{"compound": "ThSe2", "space_group": "R-3m", "method": "ML-r2SCAN+rVV10 and r2SCAN", "hole-polaron mass m_pol [m0]": 0.94}
{"compound": "GaCu7As4Ru4S17", "space_group": "C2", "method": "ML-r2SCAN", "hole-polaron mass m_pol [m0]": 1.23}
{"compound": "Na2NiS6", "space_group": "Fm-3m", "method": "ML-r2SCAN", "hole-polaron mass m_pol [m0]": 2.09}
{"compound": "Ba₂ScInTeSe₄", "space_group": "Cmc2₁", "method": "ML-r2SCAN+rVV10 and r2SCAN", "hole-polaron mass m_pol [m0]": 1.03}